At the ML-HSE06 level, interstitial O in K2TeO4 (Cmce) (remark: further charges may be stable) shows a transition level above valence band (+1/0) of 1.50 eV.
At the ML-r2SCAN+rVV10 with HSE06 band edges level, an Ag-on-In antisite in Ag₂ScInS₄ (No. 82) (remark: further charges may be stable) shows a transition level above valence band (+1/0) of 0.37 eV.
At the ML-HSE06 level, a vacant As site in SrMgAsF (No. 129) (remark: further charges may be stable) shows a transition level above valence band (+1/0) of 2.06 eV.
At the ML-r2SCAN+rVV10 with HSE06 band edges level, a Si-on-Al substitution in ordered AlSb₀.₅As₀.₅ (No. 122) (remark: further charges may be stable) shows a transition level above valence band (+1/0) of 1.66 eV.
At the ML-r2SCAN with HSE06 band edges level, a F-on-O substitution in Ca₄Nb₂Al₃GaO₁₅ (No. 2) (remark: further charges may be stable) shows a transition level above valence band (+1/0) of 4.27 eV.
According to ML-r2SCAN+rVV10 with HSE06 band edges, an Y-on-Zn substitution in ordered Mg₀.₅Zn₀.₅Se (No. 115) (remark: further charges may be stable) has a transition level above valence band (+1/0) of 2.89 eV.
At the ML-DD-RSH-CAM level, a Si-on-Al substitution in AgCd₂AlO₄ (No. 121) (remark: further charges may be stable) shows a transition level above valence band (+1/0) of 2.29 eV.
At the ML-r2SCAN with HSE06 band edges level, Nb on Zr's site in BaZrO3 (R-3c) (remark: further charges may be stable) shows a transition level above valence band (+1/0) of 3.86 eV.
According to ML-r2SCAN+rVV10 with HSE06 band edges, a F-on-O substitution in C₈H₉NO₉Zn (No. 2) (remark: further charges may be stable) has a transition level above valence band (+1/0) of 2.51 eV.
At the ML-r2SCAN+rVV10 with HSE06 band edges level, a La-on-Ca substitution in Ba₂CaTe₃ (No. 164) (remark: further charges may be stable) shows a transition level above valence band (+1/0) of 2.14 eV.
According to ML-HSE06, an Er-on-Cd substitution in Ag₂CdSnTe₄ (No. 7) (remark: further charges may be stable; 4f levels left out) has a transition level above valence band (+1/0) of 0.90 eV.
At the ML-r2SCAN+rVV10 with HSE06 band edges level, a Ga-on-Be substitution in Zn₃Be₁₀S₁₃ (No. 173) (remark: further charges may be stable) shows a transition level above valence band (+1/0) of 3.41 eV.